Values estimated by a neural network for possibly hypothetical materials (not calculations):

At the ML-r2SCAN meta-GGA level, monoclinic Sr2Ca4Sc2BiP3O18 in P2_1/c, no. 14 shows a hole effective mass of 5 m0.
According to ML-r²SCAN+rVV10, Rb2CaThTe4 in P2/m has an average electron effective mass of 0.7 m0.
At the ML-r2SCAN meta-GGA level, rhombohedral Ti3Ga2Ni21As4N3 in R-3m, no. 166 shows an estimated energy band gap of 0.0 eV.
At the ML model of a dielectric-dependent hybrid + SOC level, the YxBi1−xInO3 (x = 0.5)/LaAlxSc1−xO3 (x = 0.5) interface, strained to Ba0.5Pb0.5Sn0.5Ti0.5O3 (001) (remark: this method failed a lab check) shows a conduction band offset ΔEc (positive if lower in Y0.5Bi0.5InO3) of 1.2 eV.
According to ML-r²SCAN with HSE06's shift, amorphous Hf63Zr16Sc14Y7 oxynitride with 51% N (remark: a learned potential made the glass; this method failed a lab check) has an estimated Tauc optical gap of 3.1 eV.
According to ML-r2SCAN meta-GGA, the (102) surface of CaFe2Al2 in I4/mmm has a WF of 3.5 eV.
According to ML-r2SCAN meta-GGA, KRbB2S4 in R-3c (remark: without LO-TO splitting) has a highest optical phonon frequency at Γ of 916 cm^-1.
At the ML-r2SCAN meta-GGA level, tetragonal LaSc5Al4 in P4/mmm, no. 123 shows a ΔEf of -0.4 eV per atom.
According to ML-HSE06, on the structure from r²SCAN, rhombohedral TiSn7O16 in R-3, no. 148 has an ε_inf of 4.2.
At the ML-r2SCAN meta-GGA level, melt-quenched amorphous Zn0.48In0.27Sn0.25O1.39 (remark: a learned potential made the glass) shows a low-frequency dielectric constant of 15.
At the ML-HSE06 hybrid DFT level, melt-quenched amorphous Al0.54Y0.41Si0.05O1.525 (remark: a learned potential made the glass) shows an estimated Eg including tail states of 5.3 eV.
According to ML-r²SCAN+rVV10, melt-quenched amorphous Zn0.64Al0.3In0.06O1.18 (remark: a learned potential made the glass) has a per-atom formation energy of -2.1 eV per atom.
At the ML-r2SCAN meta-GGA level, amorphous Si51Ti44Y5 oxynitride with 40% N (remark: a learned potential made the glass) shows a ΔE_form of -2.2 eV per atom.
At the ML-r²SCAN, quasi-harmonic to first order level, orthorhombic BaYAl3O7 in Cmm2, no. 35 shows an αV/3 at 300 K (r2SCAN) of 6 10⁻⁶/K.
According to ML-HSE06 hybrid DFT, triclinic Gd3YMo2O12 in P1, no. 1 has an estimated energy band gap of 3.9 eV.
At the ML-r²SCAN+rVV10 level, melt-quenched amorphous Si0.41Al0.38B0.21O1.705 (remark: a learned potential made the glass) shows a Young's modulus (Y) of 71 GPa.